Machine-learning estimates, not calculations

- Fm3̄m Li₃Sb (110)/Pnnm In₄Te₃ (010): ML-estimated r²SCAN+rVV10 ideal work of separation 0.56 J m⁻²
- Fm3̄m La (111)/F4̄3m ScPtSb (110): ML-estimated r²SCAN+rVV10 (remark: this method failed a lab check: work of separation) ideal work of separation 2.22 J m⁻²
- Fm3̄m Ag (111)/C2/c Al₂Ge₂O₇ (110): ML-estimated r²SCAN+rVV10 (remark: this method failed a lab check: work of separation) ideal work of separation 0.9 J m⁻²
- Pm3̄m HoMg (100)/P6₃/mmc Mg (0001): ML-estimated r²SCAN+rVV10 ideal work of separation 1.62 J m⁻²
- P6₃/mmc Zr (101̄0)/R3̄c Fe₂O₃ (101̄1): ML-estimated r²SCAN+rVV10 (remark: this method failed a lab check: work of separation) ideal work of separation 4.05 J m⁻²
- Fd3̄m LaPt₂ (100)/Pbam Ti₉Se₂ (010): ML-estimated r²SCAN+rVV10 ideal work of separation 2.53 J m⁻²
- P4₂/n Zr₃Ge (100)/I4/mmm Sr₃Ti₂O₇ (001): ML-estimated r²SCAN+rVV10 (remark: this method failed a lab check: work of separation) ideal work of separation 2.1 J m⁻²
- P63/mmc Ta2GaC(0001) on R-3m RbSmO2(10-11): ML-estimated r²SCAN+rVV10 (remark: this method failed a lab check: work of separation) ideal work of separation 0.69 J m⁻²